Approximate values: calculated results with some random noise added.

Approximate HSE predicts the migration barrier (in all three dimensions) for B migration by the interstitial mechanism in C (Fd-3m, diamond-cubic, charge -1, unpaired electrons: 2) to be 4.1 eV.
Evaluating the migration barrier (in all three dimensions) for Au migration by the interstitial mechanism in YF3 (Pnma, orthorhombic, charge -1) with approximate r²SCAN gives about 1.20 eV.
Question: For vacancy-assisted diffusion of substitutional F on O sites in rutile SnO2 (No. 136, 1+ charge state) (remark: The lowest form has the vacancy as far from the guest as the definition allows, so they may repel, and be kept together only by the definition; In r2SCAN, at the highest saddle, a mostly filled level lies 0.13 eV above the host's conduction edge, so with that method's gap the defect may not hold this charge there), what is the migration barrier (in all three dimensions) in approximate r²SCAN? Answer: about 2.46 eV.
According to approximate r²SCAN, the migration barrier (in all three dimensions) for vacancy-assisted diffusion of substitutional Se on Si sites in diamond-cubic Si (No. 227, 1+ charge state, unpaired electrons: 1) (remark: The lowest form's or the saddle's largest moves, in the smaller cell and then in HSE06, add up to over 0.8 Å, so HSE06's value is less sure) equals about 2.01 eV.
Approximate r²SCAN migration barrier (in all three dimensions) for C diffusing interstitially in bixbyite Y2O3 (No. 206, 4+ charge state): 2.5 eV.
System: Br diffusing interstitially in α-quartz GeO2 (No. 152, 1- charge state); functional: approximate r²SCAN; migration barrier (along [0 0 1]): about 0.2 eV.
